| Formula | Symmetry | Case | Theory | Remark | Result |
|---|---|---|---|---|---|
| SbGaO4 | P-421m | - | ML-r2SCANh | - | predicted E$_{g}$ 2.9 eV |
| tetragonal Sr$_{3}$Ti$_{2}$O$_{7}$ | I4/mmm | $\mathrm{Nb_{Ti}}$ | ML-r2SCAN with HSE06 band edges | further charges may be stable | transition level ε(+/0) measured from the VBM 3.5 eV |
| monoclinic CaSO$_{3}$ | P2$_{1}$/c | - | ML-r²SCAN | without LO-TO splitting | highest-frequency Γ mode without LO–TO splitting 1042 cm^-1 |
| CaSnTeO6 | P-31c | - | ML-r²SCAN | - | ε$_{∞}$ 3.3 |
| amorphous Zr0.8Ge0.2O2 on 4H-SiC | - | - | ML-r2SCAN with hybrid band edges | a learned potential made the glass; this method failed a lab check | ΔE$_{c}$ (Zr$_{0.8}$Ge$_{0.2}$O$_{2}$ relative to 4H-SiC) 0.6 eV |
| cubic Li$_{3}$NbO$_{4}$ (100) deposited on tetragonal GeO$_{2}$ (100) | - | - | ML-r2SCAN+rVV10 | this method failed a lab check | work of separation 0.7 J/m2 |
| InAlAs$_{2}$ with a B$_{2}$Si$_{2}$O$_{7}$ overlayer | - | - | ML-r2SCAN with hybrid band edges | a learned potential made the glass; this method failed a lab check | ΔE$_{c}$ (B$_{2}$Si$_{2}$O$_{7}$ relative to InAlAs$_{2}$) 3.8 eV |
| amorphous (SnO$_{2}$)$_{0.566}$(Bi$_{2}$O$_{3}$)$_{0.156}$(ZnO)$_{0.277}$ | - | - | ML-r2SCAN+rVV10 | a learned potential made the glass | formation energy per atom -1.6 eV atom⁻¹ |
| Ni (111)/Al-terminated Ti$_{2}$AlC (0001) | - | - | ML-r2SCAN+rVV10 | this method failed a lab check | work of separation 4.2 J/m2 |
| cubic CsF (110)/rhombohedral RbYS$_{2}$ (0001) heterojunction | - | - | ML-r2SCAN+rVV10 with HSE06 band edges | - | valence band offset (CsF relative to RbYS$_{2}$) -3.1 eV |
| monoclinic SrBiCdFeO$_{6}$ | P2$_{1}$ | (20$\bar{1}$) surface plane | ML-r2SCAN+U | - | VBM depth below vacuum 5.4 eV |
| Pm-3m LaZn(110) on P21/c LaVO4(011) | - | - | ML-r2SCAN+rVV10 | this method failed a lab check | work of separation 1.4 J/m2 |
| InAs/In$_{x}$Al$_{1-x}$As (x = 0.1875) heterostructure (substrate: InAs$_{0.8125}$P$_{0.1875}$(001)) | - | - | ML-HSE06+SOC | this method failed a lab check | valence band offset (InAs relative to In$_{0.1875}$Al$_{0.8125}$As) 0.2 eV |
| tetragonal YTaN$_{2}$ | P4/mmm | - | ML-r2SCAN+rVV10 | - | predicted E$_{g}$ 0.0 eV |
| tetragonal In$_{2}$TeSe$_{4}$ | I4/m | $\mathrm{S_{Te}}$ | an ML model of the study of a defect (r2SCAN+rVV10, against HSE06's band edges) | further charges may be stable | mid-gap defect formation energy in the most favourable chemical-potential limit 0.4 eV |
| monolayer PdS2 on Cu3Au(111) | - | - | ML-r2SCAN+rVV10 | - | W$_{ad}$ (unrelaxed) 1.0 J/m2 |